| Formula | Space group | System | Theory | Activation energy for migration [eV] |
|---|---|---|---|---|
| Be15CoS16 | #217 | Co vacancy diffusion, ion charge: 1, path: the easiest | ML-r²SCAN on a learned potential's paths | 1.8 |
| Ni3Zn | #63 | Ni vacancy diffusion, path: the easiest | ML-r²SCAN on a learned potential's paths | 1.0 |
| Ag2MgSiS4 | #31 | Ag vacancy diffusion, ion charge: 1, path: the easiest | ML-r²SCAN on a learned potential's paths | 0.5 |
| Li2O | Pn-3m | Li migration by the vacancy mechanism, charge: 1, path: the easiest | ML-r²SCAN on a learned potential's paths | 0.2 |
| Ba3Au2 | R-3 | Ba migration by the vacancy mechanism, path: the easiest | ML-r²SCAN on a learned potential's paths | 0.5 |
| Au2HfIn | Fm-3m | Au migration by the interstitial mechanism, path: the easiest | ML-r²SCAN on a learned potential's paths | 0.2 |
| Ag2Zn2SiO5 | #2 | O vacancy diffusion, ion charge: -2, path: the easiest | ML-HSE06 on a learned potential's paths | 0.8 |
| CrCo3 | #194 | Cr vacancy diffusion, path: the easiest | ML-r²SCAN on a learned potential's paths | 1.5 |
| BiInS3 | #161 | S vacancy diffusion, ion charge: -2, path: the easiest | ML-r²SCAN on a learned potential's paths | 0.6 |
| Ba3GeO5 | #140 | Ba vacancy diffusion, ion charge: 2, path: the easiest | ML-r²SCAN on a learned potential's paths | 1.2 |
| Ba12Sr6Zr2IrO24 | #2 | Ba_{i} diffusion, ion charge: 2, path: the easiest | ML-HSE06 on a learned potential's paths | 0.8 |
| BiPaO4 | #88 | Bi vacancy diffusion, ion charge: 3, path: the easiest | ML-r²SCAN on a learned potential's paths | 2.8 |
| As2Se3 (diarsenic triselenide) | #166 | As vacancy diffusion, ion charge: 3, path: the easiest | ML-r²SCAN+rVV10 on a learned potential's paths | 0.9 |
| Zn2(TeO3)Cl2 | #56 | Cl vacancy diffusion, ion charge: -1, path: the easiest | ML-HSE06 on a learned potential's paths | 0.7 |
| Nb3Fe3H | Fd-3m | H migration by the vacancy mechanism, path: the easiest | ML-r²SCAN on a learned potential's paths | 1.6 |
| Ni2MoO5 | Cc | Ni migration by the vacancy mechanism, charge: 2, path: the easiest | ML-HSE06 on a learned potential's paths | 1.3 |